Approximate values from a learned model for real and hypothetical materials:

- TiMg2Ga (Fm-3m, no. 225): ML-DFT (r2SCAN) G-modulus 42.2 GPa
- CuPd12Bi3 (P4/mmm): ML-DFT (r2SCAN) plasma energy ħω_p 2.31 eV
- Sr4Ca3Sc4Ag3O16 (R-3m, no. 166), oxygen vacancy hopping, ion charge: -2, path: the easiest: ML-r²SCAN on a learned potential's paths barrier height for migration 0.92 eV
- MgMoN2(0001) (P63/mmc) with a TiSi(001) (Pnma) overlayer: ML-r²SCAN+rVV10 with HSE06 band edges (remark: this method failed a lab check) n-SBH 1.40 eV